Surrogate-model predictions

ML-predicted HSE06 hybrid DFT gives Clᵢ–Kᵢ in cubic Sc₂O₃ a pair binding energy for Clᵢ[-1] + Kᵢ[-1] -> (Clᵢ–Kᵢ)[-2] (isolated defects minus complex) of 0.31 eV.

surrogate HSE06 hybrid DFT predicts that Be_Sn–F_O in rutile SnO₂ has a pair binding energy for Be_Sn[+1] + F_O[+1] -> (Be_Sn–F_O)[+2] (isolated defects minus complex) of 0.43 eV.

surrogate HSE06 hybrid DFT predicts that Lu_Al–Se_N in w-AlN has a pair binding energy for Lu_Al[0] + Se_N[+1] -> (Lu_Al–Se_N)[+1] (isolated defects minus complex) of -0.03 eV.

ML-predicted HSE06 hybrid DFT gives Beᵢ–Hᵢ in periclase (MgO) a pair binding energy for Beᵢ[+2] + Hᵢ[-1] -> (Beᵢ–Hᵢ)[+1] (isolated defects minus complex) of 2.45 eV.

ML-HSE06 hybrid DFT predicts that Ge on C's site next to interstitial Li in C [Fd-3m] has a pair binding energy for p-type limit, EF = Ev (isolated defects minus complex) of 0.27 eV.

surrogate HSE06 hybrid DFT gives Si_Cu–Crᵢ in cuprite (Cu₂O) a pair binding energy for Si_Cu[0] + Crᵢ[+1] -> (Si_Cu–Crᵢ)[+1] (isolated defects minus complex) of 1.28 eV.

ML-predicted HSE06 hybrid DFT gives P_C–Coᵢ in 4H-SiC a pair binding energy for neutral pair from neutral constituents (isolated defects minus complex) of 0.77 eV.

ML-estimated HSE06 hybrid DFT gives Be_Si–Beᵢ in alpha-quartz SiO₂ [P3₂21] a pair binding energy for Be_Si[-2] + Beᵢ[0] -> (Be_Si–Beᵢ)[-2] (isolated defects minus complex) of 0.89 eV.

estimated HSE06 hybrid DFT gives Y_Be–Zn_Be in wurtzite BeO a pair binding energy for Y_Be[-1] + Zn_Be[0] -> (Y_Be–Zn_Be)[-1] (isolated defects minus complex) of 1.66 eV.

estimated HSE06 hybrid DFT predicts that Mg_Hf–Zn_Hf in ZrHfO₄ [Pc] (an ordered alloy) has a pair binding energy for neutral pair from neutral constituents (isolated defects minus complex) of 1.47 eV.

ML-predicted HSE06 hybrid DFT predicts that N_O–Ta_Sr in antiferrodistortive TiSrO₃ has a pair binding energy for N_O[+5] + Ta_Sr[+3] -> (N_O–Ta_Sr)[+8] (isolated defects minus complex) of -0.07 eV.

ML-HSE06 hybrid DFT predicts that Se_As–Oᵢ in cubic BAs [F4̄3m] has a pair binding energy for neutral pair from neutral constituents (isolated defects minus complex) of 0.18 eV.

estimated HSE06 hybrid DFT predicts that La on Ga's site next to O on As's site in zinc-blende GaAs [F-43m] has a pair binding energy for La_Ga[0] + O_As[-1] -> (La_Ga–O_As)[-1] (isolated defects minus complex) of 1.24 eV.

surrogate HSE06 hybrid DFT gives Cl on N's site next to interstitial vanadium (V, which isn't a vacancy) in wurtzite GaN [P63mc] a pair binding energy for neutral pair from neutral constituents (isolated defects minus complex) of 0.66 eV.

ML-predicted HSE06 hybrid DFT gives Feᵢ–Oᵢ in monoclinic HfO₂ a pair binding energy for Feᵢ[+2] + Oᵢ[-2] -> (Feᵢ–Oᵢ)[0] (isolated defects minus complex) of 1.7 eV.

surrogate HSE06 hybrid DFT predicts that Ta_Ga–Ti_Ga in monoclinic Ga₂O₃ has a pair binding energy for n-type limit, EF = Ec (isolated defects minus complex) of 0.08 eV.

surrogate HSE06 hybrid DFT predicts that Ga_Al–Crᵢ in zinc-blende AlAs [F4̄3m] has a pair binding energy for Ga_Al[0] + Crᵢ[+1] -> (Ga_Al–Crᵢ)[+1] (isolated defects minus complex) of 0.1 eV.

surrogate HSE06 hybrid DFT predicts that Mg on Al's site next to interstitial Na in α-Al2O3 [R-3c] has a pair binding energy for Mg_Al[-1] + Naᵢ[-1] -> (Mg_Al–Naᵢ)[-2] (isolated defects minus complex) of -0.02 eV.

ML-HSE06 hybrid DFT gives Hf on Si's site next to Ta on Si's site in beta-Si3N4 [P63/m] a pair binding energy for p-type limit, EF = Ev (isolated defects minus complex) of 0.16 eV.

ML-predicted HSE06 hybrid DFT gives Hf_Ga–Naᵢ in zinc-blende GaSb [F4̄3m] a pair binding energy for n-type limit, EF = Ec (isolated defects minus complex) of 0.09 eV.

estimated HSE06 hybrid DFT gives Ca_In–S_O in cubic In₂O₃ a pair binding energy for Fermi level at the host's own trapped hole's level (isolated defects minus complex) of 2.34 eV.

ML-predicted HSE06 hybrid DFT predicts that In on Mo's site next to Si on Mo's site in 2H-MoS2 [P63/mmc] has a pair binding energy for neutral pair from neutral constituents (isolated defects minus complex) of 0.33 eV.

estimated HSE06 hybrid DFT predicts that Re_Ga–Sr_In in ZnGaInO₄ [P2/m] (an ordered alloy) has a pair binding energy for n-type limit, EF = Ec (isolated defects minus complex) of 0.31 eV.

surrogate HSE06 hybrid DFT gives C_Se–Cl_Se in 2H-WSe₂ a pair binding energy for C_Se[-2] + Cl_Se[+1] -> (C_Se–Cl_Se)[-1] (isolated defects minus complex) of 1.11 eV.

ML-predicted HSE06 hybrid DFT gives Al_Si–Pd_Si in diamond cubic Si [Fd3̄m] a pair binding energy for Al_Si[-1] + Pd_Si[0] -> (Al_Si–Pd_Si)[-1] (isolated defects minus complex) of 0.58 eV.

ML-predicted HSE06 hybrid DFT gives O_P–Crᵢ in zinc-blende InP a pair binding energy for O_P[+1] + Crᵢ[0] -> (O_P–Crᵢ)[+1] (isolated defects minus complex) of 0.6 eV.

ML-predicted HSE06 hybrid DFT predicts that Cd on Y's site next to interstitial Mn in cubic Y2O3 [Ia-3] has a pair binding energy for neutral pair from neutral constituents (isolated defects minus complex) of 3.59 eV.

ML-HSE06 hybrid DFT gives a complex of calcium replacing titanium and interstitial vanadium in anatase (TiO₂) a pair binding energy for Ca_Ti[-2] + vanadiumᵢ[+2] -> (Ca_Ti–vanadiumᵢ)[0] (isolated defects minus complex) of 0.61 eV.

estimated HSE06 hybrid DFT gives Li_Ge–Sb_Ge in diamond-cubic Ge [Fd3̄m] a pair binding energy for p-type limit, EF = Ev (isolated defects minus complex) of 0.85 eV.

ML-predicted HSE06 hybrid DFT predicts that Ta_Zr–Zr_O in monoclinic ZrO₂ [P2₁/c] has a pair binding energy for neutral pair from neutral constituents (isolated defects minus complex) of 1.21 eV.

ML-estimated HSE06 hybrid DFT gives Br_N–C_N in hexagonal BN a pair binding energy for n-type limit, EF = Ec (isolated defects minus complex) of 0.44 eV.

estimated HSE06 hybrid DFT gives Al on Hf's site next to P on Hf's site in HfSiO4 [I41/amd] a pair binding energy for Al_Hf[-1] + P_Hf[-3] -> (Al_Hf–P_Hf)[-4] (isolated defects minus complex) of -0.53 eV.